ML-DFT (r2SCAN) predicts that NiGe₆PtRh₂ in P6mm has an imaginary part of the interband dielectric function at 5 eV of 10.4.
ML-DFT (r2SCAN) predicts that potassium hexahydroxyplumbate (K₂Pb(OH)₆) in R-3 has a Fröhlich polaron coupling constant for holes of 9.4.
ML-DFT (r2SCAN) predicts that Sr₄BiPO in I4mm (at 300 K) has a thermal diffusivity due to phonons of 1.10 mm²/s.
ML-DFT (r2SCAN) predicts that ordered Mg₀.₅Zn₀.₅Al in P-6m2 has an unscreened Drude plasma frequency ħω_p of 8.22 eV.
ML-DFT (r2SCAN) gives AlIrGa₄ in I4₁/amd an absorption cross section per unit volume of a small sphere in water from 400 to 700 nm of 16.2 μm²/μm³.
ML-r2SCAN+rVV10 predicts that CH₃BH₃ in Cmc2₁ has a m_h* along c of 3.2 m₀.
ML-hybrid DFT (HSE06) predicts that C₄H₇NiIN₂OS₂ in P2₁/c has an estimated minimum vertical band gap in the presence of SOC of 3.54 eV.
ML-DFT (r2SCAN) gives Sc₄NiAu₃Pb₄ in P6₃mc a worst-axis resistivity scaling figure of merit ρ_0 × λ of 76 ×10⁻¹⁶ Ω m².
ML-DFT (r2SCAN) gives SrRuO₄ in I4₁/a an integrated IR intensity (strongest peak) of 1649 km/mol.
ML-r2SCAN+rVV10 and r2SCAN gives disodium diselenide (Na₂Se₂) in P-62m a maximum longitudinal piezoelectric coefficient d_33* of 1.3 pC/N.
ML-r2SCAN shifted to the HSE06 gap predicts that ScWO₄Cl in C2/m has a zero-frequency electronic refractive index of 1.88.
ML-DFT (r2SCAN) predicts that HfIrCuNi in R3m has a g(E_F) of 0.395 per eV per atom.